Surrogate-model predictions

Calculations on Hf substituting for Al paired with interstitial K at nearest-neighbour distance in cubic AlAs with ML-estimated HSE06 yield a binding energy (positive if they attract) (Hf_Al(0) + K_i(+1) → Hf_Al–K_i(+1)) of 0.18 eV.

Calculations on Be on Zr's site next to Ca on Hf's site in HfZrO4 (space group Pc) (an ordered alloy) with estimated HSE06 (remark: shallow levels aren't counted) yield a +1/0 level below the conduction band minimum of 4.78 eV.

With estimated HSE06, we obtain for Ag on Si's site next to B on Hf's site in hafnon, HfSiO4 (remark: shallow levels aren't counted) a transition level above valence band (+1/0) of 0.61 eV.

With surrogate HSE06, we obtain for As substituting for Si with the Li interstitial as its nearest neighbour in α-quartz SiO2 a fixed-charge binding energy for As_Si(-1) + Li_i(+1) → As_Si–Li_i(0) of 1.79 eV.

With ML-HSE06, we obtain for interstitially diffusing Ru carrying total charge +1 in InP (zinc-blende) a migration energy of 0.91 eV.

With ML-predicted HSE06, we obtain for the interstitial Zr atom, q = +4 in LaAlO3 (rhombohedral) a migration enthalpy of 2.84 eV.

With ML-predicted HSE06, we obtain for interstitial Al next to a H_i interstitial in alpha-Al2O3 (space group R-3c) a Fermi-level-dependent binding energy at mid-gap of 0.63 eV.

Calculations on I_O + V_O complex, q = +1 in La2O3 (space group P-3m1) (hexagonal) with surrogate r2SCAN yield a migration barrier of 2.86 eV.

Calculations on the +2 state of interstitial O atoms in SiC (3C) with ML-estimated r2SCAN yield a migration energy of 3.56 eV.

With estimated r2SCAN, we obtain for interstitial Si in the +4 charge state in LiTaO3 (rhombohedral) a migration barrier of 2.62 eV.

Calculations on one Ca atom in place of a host Ge atom with Sb at a site normally held by Ge as its nearest neighbour in tetragonal GeO2 with estimated HSE06 (remark: shallow levels aren't counted) yield a ε(0/-1) − E_V of 0.96 eV.

Calculations on one Ca atom in place of a host In atom in the first coordination shell of one Fe atom in place of a host In atom in CuAu-I ordered InGaAs2 (an ordered alloy) with ML-estimated HSE06 (remark: shallow levels aren't counted) yield a ε(0/-1) referenced to the valence band edge of 0.11 eV.